# Surrogate-model predictions for possibly hypothetical materials (not simulated directly)

When amorphous tin-germanium-silicon-tellurium (15 at.% Sn, 19 at.% Ge, 8 at.% Si and 58 at.% Te) is calculated with ML-r2SCAN+rVV10 (remark: a learned potential made the glass), the E-modulus is 24 GPa. When Al₃Ca₄Zn (Pmm2, #25) is calculated with ML-r2SCAN, the average linear thermal expansivity at room temperature is 17 10⁻⁶/K. We ran ML-r2SCAN+rVV10 on the gold (001)/yttrium disilicate (110) interface (remark: this method failed a lab check) and found that its interface separation energy is 0.8 J m-2. We ran ML-r2SCAN on CN₅Ta₆ (P4/mmm, #123) and found that its intrinsic resistivity at 300 K is 23 μΩ cm. We ran ML-r2SCAN+rVV10 on B₄Be₂La₃ (P-3m1, #164) and found that its plasma frequency ω_p is 3.6 eV. We ran ML-r2SCAN+rVV10 on the 1L tungsten diselenide/nickel (111) interface and found that its unrelaxed separation energy per unit area is 1.1 J m-2. We ran ML-HSE06 on interstitial Pr in Pr2(HAsO3)3·H2O (P21/c) (remark: further charges may be stable; 4f levels left out) and found that its ε(+1/0) − E_v is 4.0 eV. When MgNa₂PuS₄ (P2/m, #10) is calculated with ML-r2SCAN+rVV10, the G is 31 GPa. When Mo₃Al₂C (110) on top of lutetium pyrosilicate (110) is calculated with ML-r2SCAN+rVV10 (remark: this method failed a lab check), the work of separation per unit area is 1.4 J m-2. We ran ML-r2SCAN, quasi-harmonic to first order on Al₂Ge₂Mg (Cmmm, #65) and found that its r2SCAN-calculated average linear thermal expansivity at room temperature is 16 10⁻⁶/K. We ran ML-r2SCAN+U on Sr15NiCo8Nb8O48 (P1) and found that its electron effective mass is 2.3 m_0. We ran ML-r2SCAN on Al₃CaMn₂Ni₂ (Immm, #71) and found that its estimated E_g is 0.0 eV.